Machine-learning estimates, not calculations

- monoclinic HfO2, Si on O's site next to Y on Hf's site: estimated HSE06 (remark: shallow levels aren't counted) transition level for -2/-3 relative to the VBM 3.86 eV
- 4H-SiC, single Si vacancy paired with I occupying one Si site at nearest-neighbour distance: surrogate HSE06 (remark: shallow levels aren't counted) location of ε(0/-1) above the valence band edge 2.04 eV
- α-quartz SiO2, Cu_i-O_i complex: estimated HSE06 (remark: shallow levels aren't counted) transition level above valence band (-1/-3) 7.68 eV